Note: every value here is a machine-learned estimate of the named method's result; none was calculated or measured. Some random noise has been added.

Q: What is the ML-predicted r2SCAN interfacial work of separation (both surfaces relaxed, impurity retained by the one that binds it more strongly) for Ir(111) deposited over C at an areal density of 8.0 nm^-2 on MgWO4(010) (wolframite structure) (remark: not checked against measurements)? A: 0.3 J/m2.
For reference, the ML-predicted HSE06 stepwise interstitial binding energy for Pd at an interstitial site attached to a vacancy decorated with three B on adjacent substitutional sites in Ge (remark: all defects neutral) is 3.23 eV.
For one S atom in an interstitial position at the SiGe(001) face beneath a layer of NiGa (remark: an idealized interface), the interface segregation energy (lowest-energy interface site minus semiconductor bulk site) at the ML-predicted r2SCAN level of theory is -1.46 eV.
Applied to interstitial C held at a vacant site bordered by three As in substitutional positions in germanium, ML-predicted HSE06 gives the interstitial detachment energy (cost of moving the added interstitial far from the cluster, all species neutral) as about 1.9 eV.
System: an interstitial Zn atom in the interfacial region of WGe2/Si(110) (remark: an idealized interface); functional: ML-predicted r2SCAN; segregation energy: about -2.20 eV.
